Approximate values from a learned model (not first-principles results):

## Y3Ag3Te4Se (R-3m, #166)
ML-DFT-r2SCAN results
heat of formation: -1.12 eV atom⁻¹

## Tl3BiI4Br2 (C2, #5)
ML-r2SCAN+rVV10 results
electron effective mass m*: 0.50 m_0